Output of a DFT surrogate for known or invented materials (not simulated directly)

crystal; symmetry; system; functional; remark; result
orthorhombic zinc copper zirconium sulfide Zn2CuZrS5; Cmc21; -; ML-r²SCAN; -; elastic shear modulus 24.1 GPa
tetragonal TlCs4SbCl12; P4/mmm; -; ML-r2SCAN+rVV10; -; hole effective mass 2.30 mₑ
orthorhombic ordered Mg0.5Cd0.5Te; Pmn21; -; ML-GW (G0W0@r2SCAN); -; estimated bandgap 2.84 eV
a-Ge19Ga12S61Se8; -; -; ML-r2SCAN+D3; a learned potential made the glass; formation energy per atom -0.32 eV/atom
tetragonal Na-La-Sc-Ti compound Na3La2Sc10Ti20; I4mm; -; ML-HSE06; -; estimated bandgap 0.00 eV
monoclinic yttrium aluminum nitride YAl7N8; P21/m; N vacancy; ML-DD-RSH-CAM; further charges may be stable; (−/0) defect level above the top of the valence band 4.65 eV
monoclinic PdB2F8; C2/c; -; ML-r2SCAN+U+rVV10; without LO-TO splitting; ω_max(Γ) 1230 cm-1
Fe2Zr2O7; C2/m; -; ML-HSE06; -; estimated bandgap 4.20 eV
orthorhombic AgYSeS; Cmm2; -; ML-r²SCAN; -; estimated bandgap 1.40 eV
triclinic C6H12N10O3(01-1) surface; P-1; from the bulk band edges; ML-HSE06; -; valence band maximum below the vacuum level 6.86 eV
amorphous Sn55Al24Si21 oxide; -; -; ML-r2SCAN with HSE06's shift; "a learned potential made the glass; this method failed a lab check"; estimated band gap energy by the Tauc method 3.13 eV
perovskite HfCaS3; -; -; ML-r²SCAN; -; elastic shear modulus 42.6 GPa